{"compound": "GaAs1−xPx (x = 0.25)/GaAs heterojunction, coherently strained to (001)-oriented In0.15Ga0.85As", "method": "ML-HSE06+SOC", "remark": "this method failed a lab check", "conduction-band offset (GaAs minus GaAs0.75P0.25) [eV]": -0.13}